Estimated by a model fitted to DFT

At the estimated HSE06 level, the interstitial B atom in the -3 charge state in HfO2 (polar orthorhombic) shows a long-range migration barrier of 1.38 eV.